Estimates, from a fitted model

Columns: ML-estimated energy gap [eV]; ML-estimated average atomic volume [Å³]; ML-estimated Debye temperature θ_D [K]; ML-estimated highest Raman-active frequency [THz]
triclinic K<sub>3</sub>Bi<sub>3</sub>S<sub>10</sub> (P-1), 1.58, 27.2, 180, 11.6
Cs<sub>2.97</sub>Rb<sub>0.03</sub>Y<sub>2</sub>I<sub>9</sub>, 3.71, 45.8, 110, 4.93
ErNi0.96Sb0.94Sn0.06, 0.16, 20.6, 320, 5.80
K<sub>18</sub>HSi<sub>6</sub>CO<sub>23</sub>, 5.37, 16.33, 350, 40.2
Dy<sub>0.85</sub>Ho<sub>0.15</sub>MnO<sub>3</sub>, 1.34, 11.65, 450, 19.8
LiEr<sub>2</sub>Cd<sub>4</sub>P<sub>5</sub>, 1.27, 21.5, 300, 9.73
I<sub>1.97</sub>Ho<sub>0.03</sub>O<sub>5</sub>, 3.36, 15.60, 220, 25.6
LaP<sub>2</sub>BrO<sub>4</sub>, 4.47, 17.09, 300, 29.4